Machine-learning estimates, not calculations

formula & space group & case & functional & remark & result \\
\hline
diamond cubic Si & - & interstitial Fe paired with interstitial vanadium & estimated HSE & shallow levels aren't counted & transition level above valence band (+2/+1) 0.31 eV \\
zinc-blende GaP & - & interstitial K beside a Cd atom occupying a Ga site & ML-HSE06 & - & binding energy (positive if they attract) (between neutral defects) 2.76 eV \\
Ga2O3 & C2/m & migration of interstitial boron, β-phase, charge +1 & estimated HSE06 & - & diffusion barrier 1.3 eV \\
zinc-blende ZnTe & - & 1NN complex of O substituting for Te with Cl occupying one Te site & surrogate HSE06 & - & binding energy for all-neutral constituents 0.3 eV \\
4H-SiC & - & nearest-neighbor pair of a Sn atom occupying a Si site and Sc at a Si site & surrogate HSE06 & shallow levels aren't counted & 0/-1 level relative to the VBM 0.53 eV \\
zinc-blende BAs & - & single Ca atom replacing B in the first coordination shell of the F-on-As substitution & ML-predicted HSE06 & shallow levels aren't counted & 0/-1 thermodynamic level (from VBM) 1.21 eV \\
zinc-blende InP & - & Sn on In's site next to interstitial Li & surrogate HSE06 & - & E_B (neutral) -0.3 eV \\
TiO2 & I41/amd & diffusing H interstitials in the -1 charge state, anatase & ML-estimated HSE06 & - & migration enthalpy 0.74 eV \\
Al2O3 & C2/m & Mn_i carrying total charge +3, θ-phase & ML-estimated r2SCAN & - & diffusion barrier 1 eV \\
quartz-type GeO2 & - & Co in interstitial configuration [+3] & surrogate HSE06 & - & migration energy 0.34 eV \\
wurtzite GaN & - & Ag on the Ga sublattice immediately neighbouring substitutional As on the Ga site & surrogate HSE06 & - & binding energy associated with Ag_Ga(0) + As_Ga(+2) → Ag_Ga–As_Ga(+2) 0.49 eV \\
low quartz (SiO2) & - & first-neighbour pair formed by one Ba atom in place of a host Si atom and Te on the O sublattice & ML-predicted HSE06 & shallow levels aren't counted & E(+2/+1) − E_VBM 1.38 eV \\